crystal; symmetry; case; functional; result
AgBTeO; Cc; (010) surface, from the bulk band edges; ML-DFT-r2SCAN; valence band maximum below the vacuum level 4.9 eV
Ba2Mn10Bi3P3; Cmmm; -; ML-DFT-r2SCAN; estimated Eg 0.0 eV